Task: estimate the ML-r2SCAN+rVV10 result for Rb4Ir2OI10 (I4/mmm, No. 139).
Answer: phonon contribution to the Helmholtz free energy (T = 100 K) 7.0 meV/atom

Q: What does ML-DFT-r2SCAN give for MnRhZnGa (F-43m)?
A: The density of states at the Fermi level is 0.365 per eV per atom.